Machine-learned estimates follow: all values approximate what the named method would give, and none is a calculation or measurement. Some random noise has been added.

Q: What is the ML-predicted r2SCAN interfacial segregation energy for the YIn3 (relaxed from COD 1539399)/Si(110) heterointerface hosting Pt at an interstitial site (remark: an idealized interface)? A: -2.6 eV.
For the best-site segregation energy (interface minus semiconductor interior) of interstitial Zr where ZrGe2 meets Ge(001) (remark: an idealized interface), ML-predicted r2SCAN yields -3.3 eV.
For an extra Co atom between lattice sites adjacent to Ta at a site normally held by Al in zinc-blende AlAs, ML-predicted HSE06 gives the complex binding energy (sum of the two neutral formation energies minus that of the neutral pair) as 1.54 eV.
For silicon containing a substitutional Ti atom and the Cr_i defect as nearest neighbours, we find the ML-predicted HSE06 binding energy (cost of moving the two defects far apart, all species neutral) to be 1.55 eV.
The ML-predicted HSE06 number for the binding energy (separated minus paired, all defects neutral) of one Sn atom in place of a host Ge atom directly beside Hf at an interstitial site in SiGe is 0.3 eV.
The solute segregation energy (energy with the dopant at its preferred interface site less that with it in the semiconductor) obtained with ML-predicted r2SCAN for Pt at an interstitial site at the interface that Si(111) forms with IrGe (MnP type) (remark: an idealized interface) is -1.6 eV.
The relaxed separation energy per unit area for Ru(0001)/YVO4(100) (zircon structure) with 7.9e14 atoms/cm² of O between film and substrate (remark: not checked against measurements), according to ML-predicted r2SCAN, is about 0.5 J/m².
[ML-predicted r2SCAN] The separation energy per unit area (after relaxation, impurity kept on the side that minimizes the energy) for the Ca(111)/TaN-ended ε-Fe2N-type Ta2N(-12-11) boundary decorated with N at 1.25 monolayer coverage (remark: not checked against measurements) is 2.55 J/m2.
Going by ML-predicted HSE06, the binding energy (drop in energy from two distant neutral defects to one neutral pair) for a pair of adjacent defects in silicon comprising an interstitial Zn atom and one W atom in place of a host Si atom should be about 1.90 eV.
